A fitted model's guesses for materials that may not exist (not calculations):

an ML model of a dielectric-dependent hybrid with spin–orbit coupling run on β-AlGaO3/β-Al0.75Ga1.25O3 on β-Al1.5In0.5O3(010) (remark: this method failed a lab check) finished: CBO (second layer relative to the first layer) = -0.3 eV
an ML model of a dielectric-dependent hybrid with spin–orbit coupling run on BaHf0.75Ti0.25O3/LaScO3 heterojunction on LaScO3(001) (remark: this method failed a lab check) finished: CBO (second layer relative to the first layer) = 1.8 eV
an ML model of a dielectric-dependent hybrid with spin–orbit coupling run on β-Al1.25In0.5Ga0.25O3/β-Al0.5In0.5GaO3 on β-In0.25Ga1.75O3(010) (remark: this method failed a lab check) finished: CBO (second layer relative to the first layer) = -0.5 eV
an ML model of a dielectric-dependent hybrid with spin–orbit coupling run on Ba0.5Pb0.5TiO3/KNbO3 heterojunction on K0.5Ag0.5TaO3(001) (remark: this method failed a lab check) finished: CBO (second layer relative to the first layer) = -0.4 eV
an ML model of a dielectric-dependent hybrid with spin–orbit coupling run on β-AlIn0.25Ga0.75O3/β-In0.25Ga1.75O3 heterojunction on β-Al1.25Ga0.75O3(001) (remark: this method failed a lab check) finished: CBO (second layer relative to the first layer) = -0.8 eV
an ML model of a dielectric-dependent hybrid with spin–orbit coupling run on CaSnO3/Ba0.5Sr0.5Zr0.75Sn0.25O3 heterojunction on Ba0.5Sr0.5Hf0.75Ti0.25O3(001) (remark: this method failed a lab check) finished: CBO (second layer relative to the first layer) = 1.8 eV
an ML model of a dielectric-dependent hybrid with spin–orbit coupling run on β-AlGaO3/β-Al0.25In0.5Ga1.25O3 heterojunction on β-Al1.5In0.5O3(−201) (remark: this method failed a lab check) finished: CBO (second layer relative to the first layer) = -0.8 eV
an ML model of a dielectric-dependent hybrid with spin–orbit coupling run on AgNbO3/LaAl0.25Sc0.75O3 on KTaO3(001) (remark: this method failed a lab check) finished: CBO (second layer relative to the first layer) = 3.2 eV